Learned estimates of DFT results (not simulated directly):

When tetragonal Cs2TcBr5F (I4mm) is calculated with ML-r2SCAN+rVV10 shifted to the HSE06 gap, the refractive index at 589 nm (along c) is 1.98.

We ran ML-r2SCAN shifted to the HSE06 gap on orthorhombic LiYbZrO4 (Pnma) and found that its refractive index at 589 nm (along c) is 1.85.